Estimated by a model fitted to DFT

compound & functional & remark & work of separation W$_{sep}$ [J m⁻²] \\
\hline
film of I4/mmm indium(001) on Fm-3m xenon(100) & ML-r2SCAN+rVV10 & this method failed a lab check: work of separation & 0.2 \\
film of Cmcm nickel monoboride (111) on P2/c lutetium tantalate (010) & ML-r2SCAN+rVV10 & this method failed a lab check: work of separation & 0.5 \\
film of C2/m Sr$_{2}$Ru$_{3}$O$_{10}$(100) on P6$_{3}$/mmc Nb$_{4}$AlC$_{3}$(0001) & ML-r2SCAN+rVV10 & - & 3.8 \\
Pmmn CuTe(001) on P4/mbm KAlF4(001) & ML-r2SCAN+rVV10 & this method failed a lab check: work of separation & 0.1 \\
iridium(001) on a zinc blende-type silicon carbide (110) substrate & ML-r2SCAN+rVV10 & this method failed its lab check & 4.4 \\
film of P4/mmm TiAlN$_{2}$(110) [rock salt (100)] on Pm-3m YbHg(100) & ML-r2SCAN+rVV10 & - & 1.3 \\
Fd-3m Bi2Ru2O7(111) on Pm-3n Nb3Te(111) & ML-r2SCAN+rVV10 & - & 4.3 \\
film of Pbcn rhodium(III) oxide (001) on F-43m cadmium selenide (110) & ML-r2SCAN+rVV10 & - & 1.1 \\
film of I4/mmm Ca$_{4}$As$_{2}$O(001) on P4$_{2}$/nmc hafnium oxide (001) & ML-r2SCAN+rVV10 & - & 0.9 \\
film of P6$_{3}$/mmc manganese arsenide (10-10) on Pnma strontium hydride (100) & ML-r2SCAN+rVV10 & this method failed a lab check: work of separation & 1 \\
I41/amd Sn(100) on F-43m AlAs(110) & ML-r2SCAN+rVV10 & this method failed a lab check: work of separation & 0.7 \\
Pmn21 Cu2MgSiSe4(010) on C2/c GdNbO4(22-1) & ML-r2SCAN+rVV10 & - & 0.7 \\